cubic hafnium selenite (Hf(SeO₃)₂) in Pa3̄, point defect Ta_Hf, at the chemical potential limit most favorable to the defect by ML-r²SCAN with HSE06 band edges (remark: further charges may be stable) → ΔEf(q = +1) with the Fermi energy at the VBM -2.20 eV
triclinic Mn₂Ge₆Se₅S₄ in P1̄, point defect Sb_Ge, at the chemical potential limit most favorable to the defect by ML-r²SCAN+rVV10 with HSE06 band edges (remark: further charges may be stable) → ΔEf(q = +1) with the Fermi energy at the VBM 0.03 eV
monoclinic Ba₃P₂Se₈ in P2₁/c, point defect K_Ba, at the chemical potential limit most favorable to the defect by ML-r²SCAN+rVV10 with HSE06 band edges (remark: further charges may be stable) → ΔEf(q = +1) with the Fermi energy at the VBM 0.72 eV
monoclinic Li₂Ga₂TeSe₃ in C2, point defect Hᵢ, at the chemical potential limit most favorable to the defect by ML-r²SCAN+rVV10 with HSE06 band edges (remark: further charges may be stable) → ΔEf(q = +1) with the Fermi energy at the VBM 0.40 eV
tetragonal Sr₂GaSbO₆ in I4/m, point defect F_O, at the chemical potential limit most favorable to the defect by ML-r²SCAN with HSE06 band edges (remark: further charges may be stable) → ΔEf(q = +1) with the Fermi energy at the VBM -1.74 eV
monoclinic Ta₅Nb₃Sn₈Ir₂Rh₆ in Pm, point defect Ag_Ta, at the chemical potential limit most favorable to the defect by ML-r²SCAN with HSE06 band edges (remark: further charges may be stable) → ΔEf(q = +1) with the Fermi energy at the VBM 2.08 eV
cubic HfCaGa in F4̄3m, point defect As_Ga, at the chemical potential limit most favorable to the defect by ML-r²SCAN with HSE06 band edges (remark: further charges may be stable) → ΔEf(q = +1) with the Fermi energy at the VBM 0.24 eV
CsSb(AsO4)2 in P-3, N on O's site, in the growth that favours it most by ML-r²SCAN with HSE06 band edges (remark: further charges may be stable) → ΔEf(q = +1) with the Fermi energy at the VBM 3.27 eV
monoclinic K₆Si₂O₇ in P2₁/c, point defect F_O, at the chemical potential limit most favorable to the defect by ML-r²SCAN with HSE06 band edges (remark: further charges may be stable) → ΔEf(q = +1) with the Fermi energy at the VBM -2.27 eV
SrSn2Cl6 in P-1, Y on Sr's site, in the growth that favours it most by ML-r²SCAN+rVV10 with HSE06 band edges (remark: further charges may be stable) → ΔEf(q = +1) with the Fermi energy at the VBM -1.60 eV
trigonal chromium(III) sulfide (Cr₂S₃) in P3̄, point defect Hᵢ, at the chemical potential limit most favorable to the defect by ML-r²SCAN+rVV10 with HSE06 band edges (remark: further charges may be stable) → ΔEf(q = +1) with the Fermi energy at the VBM 0.66 eV
cuspidine-type Sr₄Si₂O₇F₂, point defect F_O, at the chemical potential limit most favorable to the defect by ML-r²SCAN with HSE06 band edges (remark: further charges may be stable) → ΔEf(q = +1) with the Fermi energy at the VBM -2.93 eV
rhombohedral HgIn₄As₄Se in R3m, point defect O_As, at the chemical potential limit most favorable to the defect by ML-r²SCAN+rVV10 with HSE06 band edges (remark: further charges may be stable) → ΔEf(q = +1) with the Fermi energy at the VBM 1.16 eV
orthorhombic AcVO₄ in Cmcm, vanadium self-interstitial, at the chemical potential limit most favorable to the defect by ML-r²SCAN with HSE06 band edges (remark: further charges may be stable) → ΔEf(q = +1) with the Fermi energy at the VBM -1.48 eV
cubic In₇GeIrO₈ in F4̄3m, point defect Hᵢ, at the chemical potential limit most favorable to the defect by ML-r²SCAN with HSE06 band edges (remark: further charges may be stable) → ΔEf(q = +1) with the Fermi energy at the VBM -0.48 eV
monoclinic FeSeS in P2₁/c, point defect F_S, at the chemical potential limit most favorable to the defect by ML-r²SCAN with HSE06 band edges (remark: further charges may be stable) → ΔEf(q = +1) with the Fermi energy at the VBM 1.61 eV
monoclinic LaNb₃O₉ in C2, point defect Laᵢ, at the chemical potential limit most favorable to the defect by ML-r²SCAN with HSE06 band edges (remark: further charges may be stable) → ΔEf(q = +1) with the Fermi energy at the VBM 0.72 eV
monoclinic CdBeTe₂ in Cm, point defect H_Te, at the chemical potential limit most favorable to the defect by ML-r²SCAN+rVV10 with HSE06 band edges (remark: further charges may be stable) → ΔEf(q = +1) with the Fermi energy at the VBM 2.11 eV
orthorhombic strontium metaborate (SrB₂O₄) in Pbcn, point defect F_O, at the chemical potential limit most favorable to the defect by ML-r²SCAN with HSE06 band edges (remark: further charges may be stable) → ΔEf(q = +1) with the Fermi energy at the VBM -2.50 eV
hexagonal Ba₃Si₂O₇ in P6₃/mmc, point defect Oᵢ, at the chemical potential limit most favorable to the defect by ML-r²SCAN with HSE06 band edges (remark: further charges may be stable) → ΔEf(q = +1) with the Fermi energy at the VBM 1.37 eV
monoclinic RbSbSe₂ in C2/c, point defect Se_Rb, at the chemical potential limit most favorable to the defect by ML-r²SCAN with HSE06 band edges (remark: further charges may be stable) → ΔEf(q = +1) with the Fermi energy at the VBM 0.34 eV
monoclinic BaBiBS₄ in C2/m, point defect Se_Bi, at the chemical potential limit most favorable to the defect by ML-r²SCAN with HSE06 band edges (remark: further charges may be stable) → ΔEf(q = +1) with the Fermi energy at the VBM -0.26 eV
hexagonal scandium oxysulfide (Sc₂O₂S) in P6₃/mmc, point defect Zr_Sc, at the chemical potential limit most favorable to the defect by ML-r²SCAN with HSE06 band edges (remark: further charges may be stable) → ΔEf(q = +1) with the Fermi energy at the VBM -2.05 eV
BaCa2MgSi2O8 in P-3m1, Cl on O's site, in the growth that favours it most by ML-r²SCAN with HSE06 band edges (remark: further charges may be stable) → ΔEf(q = +1) with the Fermi energy at the VBM -1.44 eV